Zn0.44Ge0.35Sn0.21O1.56 glass | ML-r2SCAN+rVV10 (remark: a learned potential made the glass) | mean cationic coordination number ⟨CN⟩: 4.71
amorphous Al50Zr34Y16 oxide | ML-r2SCAN+rVV10 (remark: a learned potential made the glass) | mean cationic coordination number ⟨CN⟩: 5.53
amorphous Sn63Ge20B17 oxide | ML-r2SCAN+rVV10 (remark: a learned potential made the glass) | mean cationic coordination number ⟨CN⟩: 5.21
amorphous Ta72Hf28 oxynitride with 72% N | ML-r2SCAN+rVV10 (remark: a learned potential made the glass) | mean cationic coordination number ⟨CN⟩: 5.46
amorphous Al88B12 oxide | ML-r2SCAN+rVV10 (remark: a learned potential made the glass) | mean cationic coordination number ⟨CN⟩: 4.46
amorphous Si80Sc20 oxynitride with 69% N | ML-r2SCAN+rVV10 (remark: a learned potential made the glass) | mean cationic coordination number ⟨CN⟩: 4.30
Sn0.37In0.34Al0.2Ga0.09O1.685 glass | ML-r2SCAN+rVV10 (remark: a learned potential made the glass) | mean cationic coordination number ⟨CN⟩: 5.46
Ta0.52Ti0.19Ge0.15Zn0.14O2.12 glass | ML-r2SCAN+rVV10 (remark: a learned potential made the glass) | mean cationic coordination number ⟨CN⟩: 5.27
Hf0.5Si0.31Nb0.19O2.095 glass | ML-r2SCAN+rVV10 (remark: a learned potential made the glass) | mean cationic coordination number ⟨CN⟩: 5.37
amorphous Y74Zr26 oxide | ML-r2SCAN+rVV10 (remark: a learned potential made the glass) | mean cationic coordination number ⟨CN⟩: 6.26
amorphous Hf50Ta26Al24 oxide | ML-r2SCAN+rVV10 (remark: a learned potential made the glass) | mean cationic coordination number ⟨CN⟩: 5.86
Si0.91Nb0.09O2.045 glass | ML-r2SCAN+rVV10 (remark: a learned potential made the glass) | mean cationic coordination number ⟨CN⟩: 4.09